Estimated by a model fitted to DFT

compound	method	remark	work of separation [J m⁻²]
CoAl(110) [Pm-3m] with an Er(10-10) [P6<sub>3</sub>/mmc] overlayer	estimated r2SCAN+rVV10	-	3.3
WC(10-10) [P-6m2] with a NbP(103) [I4<sub>1</sub>md] overlayer	estimated r2SCAN+rVV10	-	2.8
Fm-3m HgPo(100) on P63/mmc ZrNi3(0001)	estimated r2SCAN+rVV10	-	2.4
Pm-3m SrMg(100) on Fd-3m MgCu2(111)	estimated r2SCAN+rVV10	-	2.4
HfB<sub>12</sub>(110) [Fm-3m] with a ZrTe(10-10) [P-6m2] overlayer	estimated r2SCAN+rVV10	-	1.4
VNi<sub>3</sub>(101) [I4/mmm] with a TiSi<sub>2</sub>(001) [Cmcm] overlayer	estimated r2SCAN+rVV10	-	4.6
Ba<sub>3</sub>SnO(110) [Pm-3m] with a ZrMo<sub>2</sub>(110) [Fd-3m] overlayer	estimated r2SCAN+rVV10	-	1.6
R-3m Sb2Te3(0001) on P63/mmc K3As(0001)	estimated r2SCAN+rVV10	-	0.4
Cu<sub>2</sub>CdSnTe<sub>4</sub>(101) [I-42m] with a Na<sub>3</sub>OCl(110) [Pm-3m] overlayer	estimated r2SCAN+rVV10	-	0.8
P63/mmc Sr(0001) on Pm-3m Ba3SnO(111)	estimated r2SCAN+rVV10	-	1.1
Pnma Nb2C(100) on Pnma CoB(001)	estimated r2SCAN+rVV10	-	5.5
Ba<sub>3</sub>P<sub>4</sub>(110) [Fdd2] with a BaZrO<sub>3</sub>(100) [Pm-3m] overlayer	estimated r2SCAN+rVV10	-	1
Ti<sub>3</sub>Ge(110) [I-4] with a Ti<sub>5</sub>Si<sub>3</sub>(10-10) [P6<sub>3</sub>/mcm] overlayer	estimated r2SCAN+rVV10	-	3.8
CuI(110) [F-43m] with an Au(111) [Fm-3m] overlayer	estimated r2SCAN+rVV10	this method failed a lab check: work of separation	0.7
Pm-3m SrHg(100) on P42/mnm RuO2(110)	estimated r2SCAN+rVV10	-	3.1
LaCuOSe(100) [P4/nmm] with a BaAg<sub>5</sub>(10-10) [P6/mmm] overlayer	estimated r2SCAN+rVV10	this method failed a lab check: work of separation	1
LuIr<sub>2</sub>(110) [Fd-3m] with a HoTl(110) [Pm-3m] overlayer	estimated r2SCAN+rVV10	-	3.6
Tc(0001) [P6<sub>3</sub>/mmc] with a Pd<sub>2</sub>Si(0001) [P-62m] overlayer	estimated r2SCAN+rVV10	-	3.9
AgGaSe<sub>2</sub>(101) [I-42d] with a Pt(100) [Fm-3m] overlayer	estimated r2SCAN+rVV10	this method failed a lab check: work of separation	2.2
Pm-3m ScAl3(110) on I-42d AgGaS2(103)	estimated r2SCAN+rVV10	this method failed a lab check: work of separation	1.8
Co(0001)/Mo-terminated Mo<sub>3</sub>Si(110) (A15 type) interface	estimated r2SCAN+rVV10	this method has passed no lab check, and failed one on pairs that react	4.4
Fd-3m NdPt2(110) on Fm-3m LaBi(100)	estimated r2SCAN+rVV10	-	1.9
HfO<sub>2</sub>(101) [P4<sub>2</sub>/nmc] with a MoP(10-10) [P-6m2] overlayer	estimated r2SCAN+rVV10	this method failed a lab check: work of separation	1.1
Mg<sub>2</sub>NF(001) [I4<sub>1</sub>/amd] with a TmTl(100) [Pm-3m] overlayer	estimated r2SCAN+rVV10	this method failed a lab check: work of separation	1.4